Estimates for ideal, clean interfaces

{"formula": "P6222 TaGe2(10-10) on Pm-3m ScRh3(111)", "xc": "surrogate r2SCAN+rVV10", "interfacial work of separation [J/m²]": 3.88}
{"formula": "film of A15 Cr3Si(110) on C54 RuAl2(111)", "xc": "surrogate r2SCAN+rVV10", "remark": "this method failed a lab check: work of separation", "interfacial work of separation [J/m²]": 4.42}
{"formula": "I4/mmm Hf3Te2(001) on P63/mmc Tl(10-10)", "xc": "surrogate r2SCAN+rVV10", "interfacial work of separation [J/m²]": 0.51}
{"formula": "film of body-centered cubic V(110) on tetragonal Sn(110)", "xc": "surrogate r2SCAN+rVV10", "interfacial work of separation [J/m²]": 2.85}
{"formula": "I4/m Zr5Te4(110) on P63/mmc Mg(10-11)", "xc": "surrogate r2SCAN+rVV10", "interfacial work of separation [J/m²]": 1.02}
{"formula": "P6/mmm NbAu2(10-10) on I-42d CuGaSe2(101)", "xc": "surrogate r2SCAN+rVV10", "remark": "this method failed a lab check: work of separation", "interfacial work of separation [J/m²]": 2.3}
{"formula": "Fm-3m ErSb(100) on P4/mmm MnPt(001)", "xc": "surrogate r2SCAN+rVV10", "interfacial work of separation [J/m²]": 2.42}
{"formula": "K(110)/Ga2O3(0001) (corundum structure)", "xc": "surrogate r2SCAN+rVV10", "remark": "this method failed a lab check: a work of adhesion's change between two substrates", "interfacial work of separation [J/m²]": 1.38}
{"formula": "film of tetragonal Zr9S2(101) on cubic CoGa(110)", "xc": "surrogate r2SCAN+rVV10", "interfacial work of separation [J/m²]": 3.36}
{"formula": "Pm-3m Fe4N(110) on Pm-3m TlBr(100)", "xc": "surrogate r2SCAN+rVV10", "remark": "this method failed a lab check: work of separation", "interfacial work of separation [J/m²]": 0.85}
{"formula": "film of hexagonal TaB2(10-12) on half-Heusler ThNiSn(110)", "xc": "surrogate r2SCAN+rVV10", "remark": "this method failed a lab check: work of separation", "interfacial work of separation [J/m²]": 3.34}
{"formula": "Cmcm Pd3S(110) on F-43m ScPtSb(100)", "xc": "surrogate r2SCAN+rVV10", "remark": "this method failed a lab check: work of separation", "interfacial work of separation [J/m²]": 2.6}
{"formula": "film of B32 LiGa(100) on hexagonal Ru(10-10)", "xc": "surrogate r2SCAN+rVV10", "interfacial work of separation [J/m²]": 3.36}
{"formula": "P63/mmc Be(10-11) on P21/c NdS2(100)", "xc": "surrogate r2SCAN+rVV10", "remark": "this method failed a lab check: work of separation", "interfacial work of separation [J/m²]": 1.37}
{"formula": "film of tetragonal TiSb2(110) on cubic TiN(100)", "xc": "surrogate r2SCAN+rVV10", "interfacial work of separation [J/m²]": 1.18}
{"formula": "film of NaCl-type TbN(100) on cubic RuSi(100)", "xc": "surrogate r2SCAN+rVV10", "interfacial work of separation [J/m²]": 2.75}